Estimates for ideal, clean interfaces

I4/mmm Bi2O2Te(103) on P-3m1 MgBe2N2(0001) was studied in surrogate r2SCAN+rVV10, where its work of separation per unit area equals 0.71 J/m2. the bcc Ta (110)/tetragonal Nb4O5 (101) interface was studied in surrogate r2SCAN+rVV10, where its work of separation per unit area equals 3.16 J/m2. the cubic Laves phase PrPt2 (100)/orthorhombic Pd7Se4 (010) interface was studied in surrogate r2SCAN+rVV10, where its work of separation per unit area equals 3.01 J/m2. Within surrogate r2SCAN+rVV10, the Cu3Au-type PaIr3 (110)/cubic MgAl2O4 (110) interface (remark: this method failed a lab check: work of separation) is found to have a work of separation per unit area of 1.97 J/m2. Within surrogate r2SCAN+rVV10, Ca(111) on MoO2(010) (tugarinovite structure) (remark: this method has passed no lab check, and failed one on pairs that react) is found to have an interface separation energy of 3.16 J/m2. Within surrogate r2SCAN+rVV10, Cmcm YBO3(100) on P42/mnm TiO2(110) is found to have a work of separation per unit area of 1.43 J/m2. Within surrogate r2SCAN+rVV10, the tetragonal Pd4Se (100)/hexagonal Ru (10-10) interface is found to have a work of separation per unit area of 4.13 J/m2. P63/mmc Mg(10-10) on P63/mmc Lu(10-11) was studied in surrogate r2SCAN+rVV10, where its work of separation per unit area equals 2 J/m2. Within surrogate r2SCAN+rVV10, the rhombohedral Ba3Nb2O8 (01-12)/trigonal SrZn2As2 (10-11) interface is found to have a work of separation per unit area of 0.78 J/m2. the tetragonal FePt (100)/orthorhombic TiSi (001) interface was studied in surrogate r2SCAN+rVV10, where its work of separation per unit area equals 3.58 J/m2. Within surrogate r2SCAN+rVV10, Ce (111) on top of C (0001) (graphite type) (remark: this method failed its lab check) is found to have an interface separation energy of 0.6 J/m2. the hexagonal NbSi2 (0001)/rhombohedral Ca2PI (0001) interface was studied in surrogate r2SCAN+rVV10 (remark: this method failed a lab check: work of separation), where its work of separation per unit area equals 0.48 J/m2. Fm-3m Pt(100) on R-3c Ni3C(10-14) was studied in surrogate r2SCAN+rVV10, where its work of separation per unit area equals 4.39 J/m2. Within surrogate r2SCAN+rVV10, the fcc Ag (100)/cubic ScSe (100) interface is found to have a work of separation per unit area of 0.99 J/m2. the fcc Ag (111)/rhombohedral RbLuO2 (10-14) interface was studied in surrogate r2SCAN+rVV10 (remark: this method failed a lab check: work of separation), where its work of separation per unit area equals 0.61 J/m2. the β-Ta2N (11-2-1)/antiperovskite Ti3InN (110) interface was studied in surrogate r2SCAN+rVV10, where its work of separation per unit area equals 4.28 J/m2. the orthorhombic PtSi (101)/orthorhombic MoO3 (100) interface was studied in surrogate r2SCAN+rVV10 (remark: this method failed a lab check: work of separation), where its work of separation per unit area equals 1.07 J/m2. Zn(0001) on Pt-ended PtCoO2(0001) (delafossite structure) was studied in surrogate r2SCAN+rVV10 (remark: this method has passed no lab check, and failed one on pairs that react), where its interface separation energy equals 3.96 J/m2. the cubic BaO (100)/tetragonal Sr4P2O (001) interface was studied in surrogate r2SCAN+rVV10, where its work of separation per unit area equals 0.66 J/m2. Within surrogate r2SCAN+rVV10, the tetragonal CoSn2 (100)/hexagonal MgB2 (10-10) interface is found to have a work of separation per unit area of 1.94 J/m2. Within surrogate r2SCAN+rVV10, Pm-3n Nb3Te(111) on Fd-3m YPt2(100) is found to have a work of separation per unit area of 3.23 J/m2. Within surrogate r2SCAN+rVV10, the rock-salt KH (100)/hexagonal MoS2 (0001) interface is found to have a work of separation per unit area of 0.3 J/m2. Fd-3m PrMg2(110) on P3121 Te(10-10) was studied in surrogate r2SCAN+rVV10 (remark: this method failed a lab check: work of separation), where its work of separation per unit area equals 2.52 J/m2. Within surrogate r2SCAN+rVV10, the α-Ga (001)/cubic LaSn3 (111) interface is found to have a work of separation per unit area of 1.28 J/m2.